Machine-learning estimates, not calculations

1. film of orthorhombic Zr3AlN(001) on cubic V3Ge(111): ML-predicted r2SCAN+rVV10 work of separation 3.9 J/m²
2. film of cubic HfN(100) on CsCl-type HoMg(100): ML-predicted r2SCAN+rVV10 work of separation 2.04 J/m²
3. Cmcm NiB(110) on P6/mmm YSi2(10-11): ML-predicted r2SCAN+rVV10 work of separation 3.05 J/m²
4. P63/mcm Zr5Si3(10-10) on P21/c Ca3WO6(10-1): ML-predicted r2SCAN+rVV10 (remark: this method failed a lab check: work of separation) work of separation 2.4 J/m²
5. MgSiN2(100) with a Ce(001) overlayer: ML-predicted r2SCAN+rVV10 (remark: this method failed its lab check) work of separation 2.13 J/m²
6. Pm-3m LaMg(100) on R-3m Cs2O(10-14): ML-predicted r2SCAN+rVV10 (remark: this method failed a lab check: work of separation) work of separation 1.39 J/m²
7. film of hexagonal Zr5Si3(10-10) on tetragonal V3B2(201): ML-predicted r2SCAN+rVV10 work of separation 4.62 J/m²
8. film of orthorhombic CdP2(100) on rhombohedral BiFeO3(11-20): ML-predicted r2SCAN+rVV10 work of separation 1 J/m²
9. film of D0a Cu3Al(100) on body-centered cubic Na(111): ML-predicted r2SCAN+rVV10 work of separation 1.24 J/m²
10. film of hexagonal Mg(0001) on rhombohedral Zr3O(0001): ML-predicted r2SCAN+rVV10 work of separation 2.52 J/m²
11. P6/mmm TaB2(0001) on P-62m NaO(0001): ML-predicted r2SCAN+rVV10 (remark: this method failed a lab check: work of separation) work of separation 2.84 J/m²
12. film of cubic CsF(100) on tetragonal PrOCl(001): ML-predicted r2SCAN+rVV10 work of separation 0.31 J/m²